Estimates, from a fitted model

# ML-estimated bandgap [eV]; ML-estimated formation enthalpy [eV/atom]; ML-estimated dielectric constant ε_∞; ML-estimated mean atomic volume [Å³/atom]; ML-estimated shear modulus G [GPa]
Ce0.08Cl3Gd0.92, 5.20 -2.62 3.5 24.6 16.2
NaTaNb<sub>2</sub>S<sub>10</sub>, 1.18 -0.96 8.0 20.9 21.4
R-3 Bi0.38In0.62Cl3, 3.48 -1.18 3.6 28.4 7.9
Rb<sub>16</sub>SePb<sub>3</sub>O<sub>16</sub>, 2.15 -1.47 2.9 22.4 11.6
Li<sub>7</sub>TaN<sub>4</sub>, 3.24 -0.89 4.6 9.77 61
Sn<sub>0.91</sub>Pb<sub>2.09</sub>O<sub>4</sub>, 2.59 -1.43 5.1 16.53 27.9
Cu0.99Co0.01HgSeI, 1.65 -0.30 6.9 27.8 12.6
Ge<sub>0.12</sub>Te<sub>0.35</sub>Pb<sub>0.88</sub>Se<sub>0.65</sub>, 0.25 -0.42 25 29.8 23.9
Al<sub>0.95</sub>Ga<sub>0.05</sub>P, 2.49 -0.79 7.4 20.4 48.2
LuScO3, 5.90 -3.91 4.2 12.04 92
Li<sub>3</sub>LaP<sub>2</sub>, 1.15 -1.14 10 17.86 45.2
monoclinic Sb<sub>5</sub>AsSe<sub>5</sub> (C2/m), 0.70 -0.21 28 26.9 19.8
KSn<sub>2</sub>Br<sub>5</sub>, 3.15 -1.13 4.8 31.9 8.2
KScTe<sub>2</sub>O<sub>6</sub>, 4.06 -2.03 3.6 16.53 22.0
ZnCuS<sub>2</sub>, 1.50 -0.62 7.7 18.53 25.2
ScAsSSe3, 1.45 -0.83 7.3 24.6 14.7
Ba<sub>2</sub>YGaS<sub>5</sub>, 3.12 -2.05 5.1 25.8 26.8
GeH<sub>6</sub>CNCl<sub>3</sub>, 4.28 -0.51 2.8 14.35 5.2
Ho<sub>3</sub>GaS<sub>6</sub>, 2.83 -1.99 5.9 22.3 32.9
GeS0.15Te0.85, 0.66 -0.22 35 26.4 19.6
RbH<sub>3</sub>IN, 4.42 -0.71 2.7 20.8 6.1
tetragonal CaRh<sub>4</sub>In<sub>2</sub>Ge<sub>4</sub> (I-42m), 0.45 -0.61 19 17.98 59
CsTi<sub>0.83</sub>W<sub>1.17</sub>O<sub>6</sub>, 3.22 -2.60 4.1 15.63 45.8
In0.6Ga0.4P, 1.84 -0.42 9 23.2 40.2